{"compound": "Ga5CrLa", "space_group": "P4/mmm, tetragonal", "method": "ML-DFT-r2SCAN", "heat of formation [eV per atom]": -0.3}
{"compound": "InAu6Cu", "space_group": "P4/mmm, tetragonal", "method": "ML-DFT-r2SCAN", "heat of formation [eV per atom]": -0.1}
{"compound": "Sc5Y10Sb9Se3", "space_group": "P2/m, monoclinic", "method": "ML-r2SCAN+rVV10", "heat of formation [eV per atom]": -1.4}
{"compound": "RhSrTeO6", "space_group": "P-31c, trigonal", "method": "ML-r2SCAN+rVV10", "heat of formation [eV per atom]": -1.7}
{"compound": "V6Fe5MgO24", "space_group": "P-1, triclinic", "method": "ML-r2SCAN+U", "heat of formation [eV per atom]": -2.1}
{"compound": "AlAg3Te3", "space_group": "P21/c, monoclinic", "method": "ML-r2SCAN+rVV10", "heat of formation [eV per atom]": -0.2}
{"compound": "TiZr2Hf4NbN8", "space_group": "R-3m, rhombohedral", "method": "ML-DFT-r2SCAN", "heat of formation [eV per atom]": -1.8}
{"compound": "VHfFeMgO6", "space_group": "R3, rhombohedral", "method": "ML-r2SCAN+U", "heat of formation [eV per atom]": -2.8}
{"compound": "Tl8SeSBr4", "space_group": "P-1", "method": "ML-rev-vdW-DF2", "heat of formation [eV per atom]": -0.6}
{"compound": "Lu3SbSe2", "space_group": "P-3m1, trigonal", "method": "ML-r2SCAN+rVV10", "heat of formation [eV per atom]": -1.6}
{"compound": "Sr3Si2N2", "space_group": "I4/mmm, tetragonal", "method": "ML-DFT-r2SCAN", "heat of formation [eV per atom]": -0.8}
{"compound": "Cu2Mg7Y3", "space_group": "R-3m, rhombohedral", "method": "ML-DFT-r2SCAN", "heat of formation [eV per atom]": -0.1}